ML estimates (not simulated directly)

Compound  Symmetry  Case  Functional  Remark  Result
ZrO2–Zn3Si interface  -  -  ML-r2SCAN  a learned potential made the glass; this method failed a lab check  effective work function 3.93 eV
CsAgO(110) (I4/m) with a Ru5Si3(010) (Pbam) overlayer  -  -  ML-r²SCAN+rVV10 with HSE06 band edges  this method failed a lab check  electron barrier 0.56 eV
CuZn2GaTe4 (101) surface  I-42m  -  ML-RPBE  -  adsorption energy of NH2 by RPBE 0.67 eV
Pr3GaTe2  C2/m  -  ML-r²SCAN+rVV10  4f levels left out  estimated band gap 0.00 eV
CrP2–ZnO(10-10) interface  -  -  ML-r²SCAN with HSE06 band edges  this method failed a lab check  electron barrier 0.04 eV
Co3Sc4  C2/m  -  ML-r²SCAN+rVV10  -  shear modulus 38.9 GPa
ZrO2–Ag3Mg interface  -  -  ML-r2SCAN  a learned potential made the glass  unrelaxed work of separation 1.38 J/m²
MgWO4  P-1  -  ML-r2SCAN  -  electronic permittivity by r2SCAN 3.04
BaWN2  P-6m2  -  ML-HSE06  -  estimated band gap 0.00 eV
ScZn3  Pnma  (011) surface  ML-r2SCAN  -  work function 3.93 eV
RhPSe  P21/c  -  ML-r2SCAN  -  hole mass 0.34 m_e
Rb3Na3Be2Zn4P6  Pccm  N on P's site, in the growth that favours it most  ML-r²SCAN+rVV10 with HSE06 band edges  further charges may be stable  formation energy with Fermi level in mid gap 1.88 eV
ZnTi3Se6  Cm  (100) surface  ML-r2SCAN  -  surface energy 0.29 J/m²
Cd(0001) (P63/mmc)/CuGaTe2(110) (I-42d) interface  -  -  ML-r²SCAN+rVV10  this method failed a lab check  work of separation 0.56 J/m²
Zr7O11N2  P1  -  ML-r2SCAN  -  hole mass 5.8 m_e
In0.25Ga0.75As0.25P0.75/InGaP (50% In) on InP(001)  -  -  ML-HSE06 + SOC  this method failed a lab check  electron barrier from the first layer into the second 0.07 eV